Q: What does ML-r2SCAN+U give for tetragonal Ca₂Mo₃O₈ (I4̄m2)?
A: The Frohlich coupling strength for holes is 4.4.

Task: estimate the ML-r²SCAN result for orthorhombic WCrO₆ (Amm2).
Answer: Frohlich coupling strength for holes 3.5

Task: estimate the ML-r²SCAN result for SmHfF7 (P21).
Answer: Frohlich coupling strength for holes 20.5

Task: estimate the ML-r2SCAN+rVV10 and r2SCAN result for rhombohedral ZnInAsSe (R3m).
Answer: Frohlich coupling strength for holes 0.44

Q: What does ML-r2SCAN+rVV10 and r2SCAN give for tetragonal ordered Mg₀.₂₅Cd₀.₅Hg₀.₂₅Se (I4̄)?
A: The Frohlich coupling strength for holes is 1.30.

Task: estimate the ML-r2SCAN+rVV10 and r2SCAN result for rhombohedral RbLaS₂ (R3̄m).
Answer: Frohlich coupling strength for holes 3.18

Q: What does ML-r²SCAN give for hexagonal KMg(CO₃)F (P6̄c2)?
A: The Frohlich coupling strength for holes is 10.8.

Task: estimate the ML-r2SCAN+rVV10 and r2SCAN result for orthorhombic RbDyZnTe₃ (Cmcm).
Answer: Frohlich coupling strength for holes 1.51

Q: What does ML-r²SCAN give for triclinic CrSi₃Ag₂AuF₁₈ (P1̄)?
A: The Frohlich coupling strength for holes is 14.4.

Q: What does ML-r²SCAN give for Fr2KAl3F12 (R-3m)?
A: The Frohlich coupling strength for holes is 28.8.

Task: estimate the ML-r²SCAN result for SrCrIn5O10 (Fd-3m).
Answer: Frohlich coupling strength for holes 5.4

Task: estimate the ML-r²SCAN result for C14H18O4 (P21).
Answer: Frohlich coupling strength for holes 5.1

Task: estimate the ML-r²SCAN result for monoclinic BaGa₂Pt₂O₈ (C2/c).
Answer: Frohlich coupling strength for holes 4.4

Q: What does ML-r²SCAN give for triclinic Y₄Zr₄O₁₁ (P1)?
A: The Frohlich coupling strength for holes is 2.76.

Q: What does ML-r2SCAN+rVV10 and r2SCAN give for tetragonal Ga₂SiTe (I4̄2d)?
A: The Frohlich coupling strength for holes is 0.161.

Task: estimate the ML-r²SCAN result for orthorhombic MgZnOSe (Cmcm).
Answer: Frohlich coupling strength for holes 2.00